Machine-learning estimates, not calculations

Compound; Functional; Remark; Work of separation [J/m²]
P-3m1 PtTe2(0001) on P213 OsSi(100); surrogate r²SCAN+rVV10; this method failed a lab check: work of separation; 1.71
Cu6Sn5(001) (C2/c)/gadolinium orthogallate (100) (Pnma) junction; surrogate r²SCAN+rVV10; this method failed a lab check: work of separation; 0.95
I4/mmm In(110) on P4/mmm NbRu(110); surrogate r²SCAN+rVV10; -; 2.8
P-3m1 La2O2S(01-11) on R-3m RbTbSe2(10-11); surrogate r²SCAN+rVV10; -; 0.75
dimolybdenum carbide (101) (Pbcn)/gadolinium vanadate (100) (I4_1/amd) junction; surrogate r²SCAN+rVV10; this method failed a lab check: work of separation; 1.68
chromium(100) (Im-3m)/discandium carbide (01-11) (P-3m1) junction; surrogate r²SCAN+rVV10; -; 2.39
potassium antimonide (10-10) (P6_3/mmc)/actinium oxide (0001) (P-3m1) junction; surrogate r²SCAN+rVV10; -; 0.35
Zr2Se(100) (Pnnm)/nickel monoaluminide (111) (Pm-3m) junction; surrogate r²SCAN+rVV10; -; 2.4
lead sesquioxide (100) (P2_1/c)/strontium fluoride (110) (Fm-3m) junction; surrogate r²SCAN+rVV10; -; 1.01
Ti3AlC(111) (Pm-3m)/tungsten carbide (11-20) (P-6m2) junction; surrogate r²SCAN+rVV10; -; 6.11
Fm-3m Au(111) on Cmcm CaAg(001); surrogate r²SCAN+rVV10; -; 2.39
CuZn(110)/carbon(111) (diamond type) stack; surrogate r²SCAN+rVV10; this method failed its lab check; 1.35